Values estimated by a neural network for real and hypothetical materials (not first-principles results):

When interstitial H in KMgF3 (space group Pm-3m) is calculated with ML-r2SCAN with HSE06 band edges (remark: further charges may be stable), the acceptor ionization energy (-1/0) is 7.1 eV.

We ran ML-r2SCAN+U on Mn2 O6 Zr1 (space group #41) and found that its heat of formation is -2.5 eV atom⁻¹.

When Ba6 Mg1 Nb2 O12 (space group #14) is calculated with ML-r²SCAN, the r2SCAN-calculated ε_inf is 4.2.

When I6 Li14 Lu1 O8 V1 (space group #2) (at 300 K) is calculated with ML-r²SCAN, the kL (no isotope scattering) is 1.0 W/(m K).

When Ca1 Ni2 O4 (space group #11) is calculated with ML-PBEsol+U (remark: without LO-TO splitting), the top zone-centre optical mode is 640 cm⁻¹.

We ran ML-r2SCAN+rVV10 on C4H10CdBr4F6N2 (space group #15) and found that its CBM effective mass is 1.1 m₀.

We ran ML-r2SCAN with HSE06 band edges on a Co substitutional on Sc in Cs1 Mo2 O8 Sc1 (space group #164) (remark: further charges may be stable) and found that its acceptor ionization energy (-1/0) is 2.8 eV.

We ran ML-r²SCAN on a neutral In vacancy in In2 S4 Te1 (space group #87) (In-rich) and found that its energy of formation is 3.8 eV.

We ran ML-r²SCAN on MgRh3C (space group Pm-3m) and found that its bulk elastic modulus is 216 GPa.

We ran ML-r2SCAN with HSE06 band edges on a N substitutional on P in P5 Y1 (space group #11) (in the growth that favours it most) (remark: further charges may be stable) and found that its energy of defect formation with the Fermi level at the gap centre is 1.6 eV.

When the YCu5(10-10) [P6/mmm]/Ba3MgNb2O9(11-20) [P-3m1] contact is calculated with ML-r2SCAN+rVV10 with HSE06 band edges (remark: this method failed a lab check), the electron Schottky barrier is 0.2 eV.

We ran ML-r²SCAN on a (001)-oriented Al1 Li5 O4 surface (space group #61) and found that its ionisation energy is 4.8 eV.

When Cs3Ca2Br3F4 (space group Immm) is calculated with ML-r2SCAN+rVV10, the hole effective mass mp* is 4 m₀.

When Ga1 In1 Sb4 (space group #164) is calculated with ML-HSE, the predicted VBM–CBM gap is 0.0 eV.

When a (0001)-oriented Nb3 Si2 surface (space group #148) is calculated with ML-r²SCAN, the work function φ is 3.7 eV.

We ran ML-r²SCAN on Li2ZnAlC6 (space group P-6m2) and found that its predicted VBM–CBM gap is 0.0 eV.

When the OsO2/AlP(001) interface is calculated with ML-r²SCAN, the areal energy density of the interface is -3.6 J m-2.

We ran an ML model of a dielectric-dependent hybrid+SOC on LaScO3/LaYO3 on Ba0.5Ca0.5ZrO3(001) (remark: this method failed a lab check) and found that its CBO (second layer relative to the first layer) is 0.7 eV.

When the Y(0001)/La-terminated La2SiO5(010) interface is calculated with ML-r2SCAN+rVV10 with HSE06 band edges, the electron Schottky barrier is 1.3 eV.

When the ScB2/AlN(10-10) interface is calculated with ML-r2SCAN with HSE06 band edges (remark: this method failed a lab check), the electron Schottky barrier is 2.6 eV.

When the Cu3Au(111)/BeO(10−10) interface is calculated with ML-r2SCAN+rVV10 with HSE06 band edges, the electron Schottky barrier is 5.5 eV.

We ran ML-r2SCAN+U on Mg4 Ni1 O5 (space group #12) and found that its heat of formation is -2.7 eV atom⁻¹.

When Cs1 Ga1 Mg1 S1 Se2 (space group #63) is calculated with ML-HSE, the predicted VBM–CBM gap is 2.8 eV.

We ran ML-r2SCAN and r2SCAN+rVV10 on CH4N3Li (space group #62) and found that its high-frequency dielectric constant ε∞ is 2.8.